Output of a DFT surrogate for known or invented materials.

Calculations on amorphous Si0.59B0.41O0.52N0.85 with ML-r2SCAN+rVV10 (remark: a learned potential made the glass) yield an energy of formation of -1.59 eV atom⁻¹.
Calculations on amorphous Nb65Co16B10Li9 with ML-r2SCAN meta-GGA (remark: a learned potential made the glass) yield an energy of formation of 0.07 eV atom⁻¹.
With ML-r2SCAN meta-GGA, we obtain for amorphous Co75B17Nb8 (remark: a learned potential made the glass) an energy of formation of 0.03 eV atom⁻¹.
With ML-r2SCAN+rVV10, we obtain for amorphous Si72Ba20Al8 oxide (remark: a learned potential made the glass) an energy of formation of -3.09 eV atom⁻¹.
Calculations on amorphous SiO2-Sc2O3-Y2O3 (molar ratio 87:9.6:3.4) with ML-r2SCAN+rVV10 (remark: a learned potential made the glass) yield an energy of formation of -3.13 eV atom⁻¹.
Calculations on amorphous Si0.59Y0.41O0.75N0.69 with ML-r2SCAN+rVV10 (remark: a learned potential made the glass) yield an energy of formation of -2.41 eV atom⁻¹.
With ML-r2SCAN+rVV10, we obtain for amorphous Al2O3-SnO2-Ga2O3 (molar ratio 41.7:48.5:9.8) (remark: a learned potential made the glass) an energy of formation of -2.51 eV atom⁻¹.
With ML-r2SCAN+rVV10, we obtain for amorphous La2O3-Al2O3-TiO2 (molar ratio 63.7:32.4:3.9) (remark: a learned potential made the glass) an energy of formation of -3.57 eV atom⁻¹.
Calculations on amorphous Te51Ge38In11 with ML-r2SCAN+rVV10 (remark: a learned potential made the glass) yield an energy of formation of -0.03 eV atom⁻¹.
With ML-r2SCAN+rVV10, we obtain for amorphous Te60Ga30Ge6As4 (remark: a learned potential made the glass) an energy of formation of -0.18 eV atom⁻¹.
Calculations on amorphous GeO2-ZrO2-La2O3 (molar ratio 81.4:15.5:3.1) with ML-r2SCAN+rVV10 (remark: a learned potential made the glass) yield an energy of formation of -2.10 eV atom⁻¹.
Calculations on amorphous ZrO2-La2O3-Ta2O5 (molar ratio 75.8:18:6.2) with ML-r2SCAN+rVV10 (remark: a learned potential made the glass) yield an energy of formation of -3.66 eV atom⁻¹.
With ML-r2SCAN+rVV10, we obtain for amorphous Hf46C33Si14Ti7 oxide (remark: a learned potential made the glass) an energy of formation of -3.10 eV atom⁻¹.
With ML-r2SCAN+rVV10, we obtain for amorphous Se47Te34Si19 (remark: a learned potential made the glass) an energy of formation of -0.16 eV atom⁻¹.
Calculations on amorphous Bi51W34Ti15 oxide with ML-r2SCAN+rVV10 (remark: a learned potential made the glass) yield an energy of formation of -2.06 eV atom⁻¹.
With ML-r2SCAN+rVV10, we obtain for amorphous WO3-Sc2O3 (molar ratio 66.7:33.3) (remark: a learned potential made the glass) an energy of formation of -2.89 eV atom⁻¹.
With ML-r2SCAN meta-GGA, we obtain for amorphous Fe69P19Ti12 (remark: a learned potential made the glass) an energy of formation of -0.21 eV atom⁻¹.
With ML-r2SCAN+rVV10, we obtain for amorphous Al2O3-doped B2O3 (20 mol% Al2O3) (remark: a learned potential made the glass) an energy of formation of -2.66 eV atom⁻¹.
Calculations on amorphous ZrO2-PbO (molar ratio 69:31) with ML-r2SCAN+rVV10 (remark: a learned potential made the glass) yield an energy of formation of -3.08 eV atom⁻¹.
With ML-r2SCAN+rVV10, we obtain for amorphous La89Sr11 oxide (remark: a learned potential made the glass) an energy of formation of -3.57 eV atom⁻¹.
With ML-r2SCAN+rVV10, we obtain for amorphous HfO2-ZrO2-La2O3 (molar ratio 58.6:36.6:4.7) (remark: a learned potential made the glass) an energy of formation of -3.72 eV atom⁻¹.
With ML-r2SCAN+rVV10, we obtain for amorphous B0.67Mg0.33O0.38N0.64 (remark: a learned potential made the glass) an energy of formation of -1.63 eV atom⁻¹.
With ML-r2SCAN+rVV10, we obtain for amorphous Sb72Li22B6 oxide (remark: a learned potential made the glass) an energy of formation of -1.67 eV atom⁻¹.
Calculations on amorphous B58N29C8H5 at 2.639 g/cm³ with ML-r2SCAN+rVV10 (remark: a learned potential made the glass) yield an energy of formation of -0.41 eV atom⁻¹.